Estimates for ideal, clean interfaces

crystal	functional	remark	result
hexagonal NbSe2(0001) on a tetragonal Hf2Ge(211) substrate	surrogate r²SCAN+rVV10	-	work of interfacial separation 1.74 J m-2
hexagonal AuSn(10-11) on a cubic FeCo(110) substrate	surrogate r²SCAN+rVV10	-	work of interfacial separation 2.88 J m-2
orthorhombic IrGe(011) on an orthorhombic AlInN2(010) [wurtzite (10-10)] substrate	surrogate r²SCAN+rVV10	this method failed a lab check: work of separation	work of interfacial separation 2.3 J m-2
cubic ZrRh3(110) on a full-Heusler Co2FeAl(110) substrate	surrogate r²SCAN+rVV10	-	work of interfacial separation 4.53 J m-2
I41md NbAs(101) on P63/mmc AuSn(10-10)	surrogate r²SCAN+rVV10	-	work of interfacial separation 1.83 J m-2
D03 Fe3Si(100) on a cubic Li2Te(111) substrate	surrogate r²SCAN+rVV10	this method failed a lab check: work of separation	work of interfacial separation 0.92 J m-2
Fd-3m PrMg2(100) on Fm-3m TiN(100)	surrogate r²SCAN+rVV10	-	work of interfacial separation 1.8 J m-2
P63/mmc Cd(0001) on C2/m CuAl(10-1)	surrogate r²SCAN+rVV10	-	work of interfacial separation 1.61 J m-2
tetragonal Ta2Ni(101) on an orthorhombic SiS2(110) substrate	surrogate r²SCAN+rVV10	this method failed a lab check: work of separation	work of interfacial separation 2.04 J m-2
chalcopyrite AgGaTe2(101) on a rhombohedral Bi2GeTe4(0001) substrate	surrogate r²SCAN+rVV10	-	work of interfacial separation 0.22 J m-2
body-centered cubic W(111) on a tetragonal Pr2O2Te(103) substrate	surrogate r²SCAN+rVV10	this method failed a lab check: work of separation	work of interfacial separation 1.97 J m-2
face-centered cubic Pd(111) on a cubic GaP(110) substrate	surrogate r²SCAN+rVV10	this method failed a lab check: work of separation	work of interfacial separation 2.6 J m-2
hexagonal NbN(10-12) on an orthorhombic Sb2Se3(100) substrate	surrogate r²SCAN+rVV10	this method failed a lab check: work of separation	work of interfacial separation 2.82 J m-2
I4/mcm Mo2B(001) on P42/nmc HfO2(001)	surrogate r²SCAN+rVV10	this method failed a lab check: work of separation	work of interfacial separation 2.15 J m-2
La-ended La2SiO5(010) with a Sr(001) overlayer	surrogate r²SCAN+rVV10	this method failed a lab check: a work of adhesion's change between two substrates	work of separation (WoS) 0.74 J m-2
P63/mmc Zn(10-10) on Pnma HfSi(210)	surrogate r²SCAN+rVV10	-	work of interfacial separation 1.91 J m-2